Values estimated by a neural network for possibly hypothetical materials (not calculations).

Crystal & Symmetry & Method & Average electron effective mass [m0] \\
\hline
orthorhombic SrBiSe$_2$Br$_6$F$_{11}$ & Pmn2$_1$ & ML-r²SCAN+rVV10 & 2.51 \\
tetragonal Cs$_2$CaZr(C$_2$O$_4$)$_4$·8H$_2$O & I-4 & ML-r²SCAN+rVV10 & 12.5 \\
monoclinic Y$_2$MoO$_6$ & - & ML-DFT (r2SCAN) & 9.0 \\
monoclinic MgWS$_2$O$_2$ & P2/c & ML-DFT (r2SCAN) & 1.04 \\
triclinic Tl$_2$Ag$_2$TiSe$_4$ & P-1 & ML-r²SCAN+rVV10 & 1.75 \\
KRaSiHCO5 & Pmm2 & ML-DFT (r2SCAN) & 0.63 \\
triclinic C$_6$H$_{12}$N$_2$O$_2$Se & P-1 & ML-r²SCAN+rVV10 & 4.4 \\
Rb3RuF6 & P-1 & ML-DFT (r2SCAN) & 29 \\
H4Si2C2OF2 & P21 & ML-r²SCAN+rVV10 & 0.77 \\
Li3(CO3)Cl & P2/c & ML-DFT (r2SCAN) & 0.89 \\
Sr2La2MgTi3O12 & P21/c & ML-DFT (r2SCAN) & 0.92 \\
tetragonal ordered Rb$_{0.5}$Cs$_{0.5}$Cl$_2$ & I4/mcm & ML-r²SCAN+rVV10 & 2.54 \\
orthorhombic K$_2$SbCu$_3$O$_6$ & Pnma & ML-DFT (r2SCAN) & 3.8 \\
triclinic C$_6$H$_8$O$_2$N$_3$Cl & P-1 & ML-DFT (r2SCAN) & 5.9 \\
triclinic K$_3$Y$_{15}$Hf$_3$Mn$_2$Sn$_4$S$_{37}$ & P-1 & ML-DFT (r2SCAN) & 3.3 \\
monoclinic Sr2Nd3ErTe8 & Cc & ML-r²SCAN+rVV10 & 0.56 \\
hexagonal FrMnBr$_3$ & P6$_3$/mmc & ML-r²SCAN+U+rVV10 & 2.63 \\
La4O4Te2S & Amm2 & ML-DFT (r2SCAN) & 0.29 \\
Cs5Rb5Ni2O2F10 & P-3m1 & ML-r²SCAN+U & 7.0 \\
monoclinic C$_{16}$H$_{14}$N$_2$O & P2$_1$/m & ML-DFT (r2SCAN) & 5.1 \\
rhombohedral Rb$_2$Mn$_5$Tl$_3$Cu$_5$S$_{10}$ & R-3m & ML-DFT (r2SCAN) & 1.06 \\
tetragonal Tl$_2$Zn$_3$Se$_4$ & P-4m2 & ML-r²SCAN+rVV10 & 0.30 \\
rhombohedral ZrFeH$_6$ & R-3m & ML-DFT (r2SCAN) & 0.84 \\
YNb7O19 & R-3 & ML-DFT (r2SCAN) & 1.92 \\